Rough figures, taken from calculations and perturbed at random.

[approximate r2SCAN (VASP, relaxed)] The shift of the electron barrier for a-Ti0.33Si0.67/Si interface model 2 with Al_Si in plane 3 (site 1, 4 Si in the first shell) is 0.6 eV.
This section concerns As on Si's site next to interstitial C in 4H-SiC (P63mc), whose transition level above valence band (+1/0) in approximate r²SCAN is 2.00 eV.
The entry for a complex of a substitutional S impurity and a substitutional N impurity in diamond (C) (remark: N_C–S_C(-1) has rearranged away from the named sites) records the approximate HSE06 transition level above valence band (+1/-1) as 4.27 eV.
When a complex of a H interstitial defect and a H interstitial defect in ordered Hf0.5Zr0.5O2 (Pc, No. 7, an ordered alloy) is treated with approximate HSE06, the transition level above valence band (0/-2) is about 3.55 eV.
Method: approximate r2SCAN+rVV10; property: work of separation; structure: zinc blende-structured SiC (110) covered by Ni (111) (remark: this method failed its lab check); value: about 4.0 J/m².
We report the approximate r2SCAN (Ansatz, unrelaxed) shift of the electron barrier for C for Si in the film (site 7, with 7 Ti and 2 Si as neighbours) at a contact of amorphous Ti0.62Si0.38 on Si, sample 1 as about 0.09 eV.
For vacancy-assisted diffusion of substitutional As on N sites in orthorhombic Si2N2O (q=+1) (remark: The program warned of excitonic_instability at the lowest form or on the highest hop, so an electronic state may not be the lowest; At the highest saddle the closed shell isn't the lowest electronic state), the approximate r²SCAN top of the highest hop in which the guest moves is about 3.89 eV.
Question: For a ScNiSi/In2AsP (001) Schottky contact (remark: this method failed its lab check), what is the electron barrier in approximate r2SCAN with HSE06 band edges? Answer: about -0.4 eV.
Property: segregation energy (from the interior of Ge); system: substitutional Se on the Ge site at the GaAs/Ge(001) interface (1.55×10¹⁴ per cm²); approximate r²SCAN value: -0.39 eV.
The approximate PBE0 data give the transition level above valence band (+4/+3) for a complex of Mo at the In position and Hf at the In position in bixbyite In2O3 (remark: Hf_In–Mo_In(+4) may not be converged) as about 1.61 eV.
In this work, the segregation energy (from the interior of GaAs) for an interstitial fluorine atom at the interface of Al0.25Ga0.75As grown on (001)-oriented GaAs (0.78×10¹⁴ per cm²) at the approximate r²SCAN level is about -0.56 eV.
We report the approximate HSE06 binding energy (positive if they attract) (between neutral defects) for a complex of an Al vacancy and Si at the Al position in α-Al2O3 (R-3c, No. 167) (remark: Si_Al–v_Al can rearrange into a lower defect; v_Al can rearrange into a lower defect) as about 7.34 eV.
In the case of vacancy-assisted diffusion of substitutional W on Rh sites in fcc Rh, the activation energy of diffusion from approximate r²SCAN is about 4.20 eV.
